crystal & symmetry & functional & optical reflectivity R at 650 nm [%] \\
\hline
Mg6CuLa2 & P-3m1 & ML-DFT (r2SCAN) & 66.3 \\
Nb14ZrBe & Cmmm & ML-DFT (r2SCAN) & 63.1 \\
CuPdCa2P2 & P-6m2 & ML-DFT (r2SCAN) & 32.6 \\
Co24SnGe3Pb4 & Fmmm & ML-DFT (r2SCAN) & 61.9 \\
Zn8RhLa3 & R3m & ML-DFT (r2SCAN) & 61.8 \\
Rh2IrHf2 & P4/mbm & ML-DFT (r2SCAN) & 53.7 \\
Ca7AlCr7Ga2Ge42Ir & P4/mmm & ML-DFT (r2SCAN) & 55.1 \\
Ni12ZrCa3 & P4/mmm & ML-DFT (r2SCAN) & 60.8 \\